Compound; Space group; Theory; εs
BiYSe3; P21/m; ML-r2SCAN and r2SCAN+rVV10; 24
Mg2BaI6; P-31m; ML-r2SCANh; 8
Ba3GeO; R-3c; ML-hybrid DFT (HSE06); 41
CrLuOS2; C2/m; ML-DFT (r2SCAN); 17
Y2Sc3In5F30; R-3; ML-r2SCAN+U and HSE06; 7
ZnNb2Cs2Te5; P63/mmc; ML-r2SCAN and r2SCAN+rVV10; 15
ordered In0.75Ga1.25O3; Ia-3d; ML-HSE06+D3; 16
CuBaF4; I4/mcm; ML-hybrid DFT (HSE06); 8
PbPr4Ti4O15; P-3c1; ML-DFT (r2SCAN); 89
Sr2Ge; R-3; ML-DFT (r2SCAN); 21
Co3Al3PaCl2F25; P1; ML-DFT (r2SCAN); 7
K2Mg2TeO6; C2/m; ML-r2SCAN+U and HSE06; 7
ordered Sn0.75Si0.25O2; Ima2; ML-DFT (r2SCAN); 12
CoHfTa2O8; C2/c; ML-hybrid DFT (HSE06); 22
LiBrO4·H2O; C2/c; ML-DFT (r2SCAN); 6.3
AlCdNaO3; P-1; ML-r2SCANh; 7
GaAgSi2As4; I-4; ML-HSEsol; 13
Fe12Sr3BaP12O52; Pm; ML-r2SCAN+U and HSE06; 11
Na3TaS4; Pnma; ML-r2SCAN and r2SCAN+rVV10; 8
Hf3ScIn2N7; P-1; ML-DFT (r2SCAN); 46
CaSrBN2F; R3m; ML-DFT (r2SCAN); 9
BaAlAgTeS2; P21; ML-r2SCAN and r2SCAN+rVV10; 11
Fe2C2O7; P21/c; ML-DFT (r2SCAN); 12
H5C3SO2F; P2/c; ML-DFT (r2SCAN); 3.9